These calculated values have been blurred a little, so none is exact

approximate r2SCAN meta-GGA predicts that copper interstitial migration in scandium(III) oxide (Ia-3) (bixbyite, charge state +2, unpaired electrons: 1) has a 3D migration barrier of 0.93 eV.
approximate r2SCAN meta-GGA gives diffusion of oxygen-site fluorine via oxygen vacancies in indium sesquioxide (Ia-3) (bixbyite, charge state +3) (remark: The guest and the vacancy have formal charges of one sign, so they may repel, and be kept together only by the definition) a 3D migration barrier of 1.29 eV.
approximate r2SCAN meta-GGA gives diffusion of rhodium-site gallium via rhodium vacancies in metallic rhodium a 3D migration barrier of 1.95 eV.
approximate r2SCAN meta-GGA gives carbon interstitial migration in gallia (C2/m) (β-phase, charge state 0) an energy barrier for migration along [0 1 0] of 1.92 eV.
approximate r2SCAN meta-GGA predicts that vanadium interstitial migration in aluminium arsenide (charge state 0, unpaired electrons: 5) has a 3D migration barrier of 1.17 eV.
approximate r2SCAN meta-GGA predicts that silver interstitial migration in zinc(II) sulfide (F-43m) (zinc-blende, charge state +1) has a 3D migration barrier of 0.37 eV.
approximate HSE06 hybrid DFT gives Sn migration by the interstitial mechanism in TiO2 (I41/amd) (anatase, charge +4) (remark: In r2SCAN a form with the displaced host atom further from the guest, or the host further rearranged, lies up to 0.2 eV below the lowest compact form) a 3D migration barrier of 1.17 eV.
approximate HSE06 hybrid DFT predicts that antimony interstitial migration in strontium titanium oxide (I4/mcm) (tetragonal, charge state +3) (remark: At the highest saddle the closed shell isn't the lowest electronic state) has a 3D migration barrier of 1.95 eV.